To the reader: each result here is what a machine-learned model estimates the named functional would give, not a calculation or measurement. Some random noise has been added.

The ML-predicted HSE06 number for the binding energy (neutral pair relative to its separate neutral parts, positive if bound) of quartz-type GeO2 containing the N-on-O substitution and an extra Co atom between lattice sites as nearest neighbours is about 4.48 eV.
Turning to substitutional N on the O site paired with Sb at a site normally held by Ga at nearest-neighbour distance in β-Ga2O3, the ML-predicted HSE06 association energy (energy released on pairing, with all species neutral) amounts to 3.7 eV.
Property: pair stabilization energy (energy saved by combining two neutral defects into a neutral complex); system: a pair of adjacent defects in In0.5Ga0.5As, with In and Ga in alternate (001) planes (the real alloy is mostly random) comprising substitutional C on the Ga site and an extra Cr atom between lattice sites; ML-predicted HSE06 value: 3.4 eV.
Q: What is the ML-predicted HSE06 pair binding energy for the 1NN complex of Se occupying one O site with substitutional Co on the Ce site in CeO2 (remark: all defects neutral)? A: 2.85 eV.
The ML-predicted HSE06 value of the neutral complex binding energy for a defect pair in zinc-blende ZnTe with one Co atom in an interstitial position next to Re at a site normally held by Zn is 1.97 eV.
The binding energy (neutral pair relative to its separate neutral parts, positive if bound) obtained with ML-predicted HSE06 for the nearest-neighbour pair of the Al_i defect and the Bi_C substitutional defect in 3C-SiC is -0.4 eV.
